Machine-learning estimates, not calculations

| compound | symmetry | case | functional | remark | result |
|---|---|---|---|---|---|
| monoclinic ZrO2 | P21/c | Cd on the Zr sublattice adjacent to Ga substituting for Zr | surrogate HSE06 | shallow levels aren't counted | -1/-3 thermodynamic level below the CBM 3.54 eV |
| bixbyite In2O3 | - | 1NN complex of the Hf_In substitutional defect with As substituting for In | ML-HSE06 | shallow levels aren't counted | ε(+3/+1) referenced to the valence band edge 1.93 eV |